AgO<sub>2</sub>P (C2/c) | ML-r2SCAN shifted to the HSE06 gap | η<sub>max</sub> of an ideal 0.5 μm thick solar cell (direct transitions only) 0.7 %
K3AtO4 (Imm2) | ML-r2SCAN+rVV10 shifted to the HSE06 gap | η<sub>max</sub> of an ideal 0.5 μm thick solar cell (direct transitions only) 1.8 %
Br<sub>6</sub>Cd<sub>2</sub>Co (P-31m) | ML-r2SCAN+U+rVV10 shifted to the HSE06 gap | η<sub>max</sub> of an ideal 0.5 μm thick solar cell (direct transitions only) 0.1 %
S<sub>8</sub>SnV<sub>4</sub> (I-4m2) | ML-r2SCAN shifted to the HSE06 gap | η<sub>max</sub> of an ideal 0.5 μm thick solar cell (direct transitions only) 29.2 %
CsZnRhF6 (Imma) | ML-r2SCAN shifted to the HSE06 gap | η<sub>max</sub> of an ideal 0.5 μm thick solar cell (direct transitions only) 0.5 %
Mg<sub>6</sub>NiO<sub>8</sub> (Fm-3m) | ML-r2SCAN+U shifted to the HSE06 gap | η<sub>max</sub> of an ideal 0.5 μm thick solar cell (direct transitions only) 0.8 %
SrMgNbO4F (C2/c) | ML-r2SCAN shifted to the HSE06 gap | η<sub>max</sub> of an ideal 0.5 μm thick solar cell (direct transitions only) 0.0 %
BBiO<sub>3</sub> (P2<sub>1</sub>/c) | ML-r2SCAN shifted to the HSE06 gap | η<sub>max</sub> of an ideal 0.5 μm thick solar cell (direct transitions only) 0.0 %
As<sub>3</sub>Be<sub>3</sub>ClNa<sub>4</sub>O<sub>12</sub> (P-43n) | ML-r2SCAN shifted to the HSE06 gap | η<sub>max</sub> of an ideal 0.5 μm thick solar cell (direct transitions only) 0.0 %
CoH<sub>30</sub>Mg<sub>6</sub>N<sub>6</sub>O<sub>2</sub>Si<sub>30</sub> (P-1) | ML-r2SCAN+rVV10 shifted to the HSE06 gap | η<sub>max</sub> of an ideal 0.5 μm thick solar cell (direct transitions only) 14.3 %
Br<sub>6</sub>ISY<sub>3</sub> (P3m1) | ML-r2SCAN+rVV10 shifted to the HSE06 gap | η<sub>max</sub> of an ideal 0.5 μm thick solar cell (direct transitions only) 0.2 %
K2OsZnH6 (P-3m1) | ML-r2SCAN shifted to the HSE06 gap | η<sub>max</sub> of an ideal 0.5 μm thick solar cell (direct transitions only) 0.1 %
CaF<sub>8</sub>Ga<sub>2</sub> (C2/m) | ML-r2SCAN shifted to the HSE06 gap | η<sub>max</sub> of an ideal 0.5 μm thick solar cell (direct transitions only) 0.0 %
RbNpAl2V2O11 (P-3) | ML-r2SCAN shifted to the HSE06 gap | η<sub>max</sub> of an ideal 0.5 μm thick solar cell (direct transitions only) 1.1 %
BBa<sub>2</sub>NbO<sub>11</sub>V<sub>2</sub> (I4/m) | ML-r2SCAN shifted to the HSE06 gap | η<sub>max</sub> of an ideal 0.5 μm thick solar cell (direct transitions only) 0.0 %
Ba<sub>4</sub>Bi<sub>2</sub>PdSb<sub>2</sub> (C2/m) | ML-r2SCAN shifted to the HSE06 gap with spin–orbit coupling | η<sub>max</sub> of an ideal 0.5 μm thick solar cell (direct transitions only) 2.9 %